Surrogate-model predictions

C2/m Ni3Sn4(100) on Pnnm CrB4(101)
functional: ML-estimated r²SCAN+rVV10
work of separation: 2.69 J/m^2

film of AgScO2(01-12) (R-3m) on KBr(110) (Fm-3m)
functional: ML-estimated r²SCAN+rVV10
work of separation: 0.73 J/m^2

film of GaN(10-10) (P63mc) on AgGaS2(101) (I-42d)
functional: ML-estimated r²SCAN+rVV10
work of separation: 1.26 J/m^2

Cu(001) on Li3PO4(110) (lithiophosphate structure)
functional: ML-estimated r²SCAN+rVV10
remark: this method failed a lab check: a work of adhesion's change between two substrates
work of separation: 0.6 J/m^2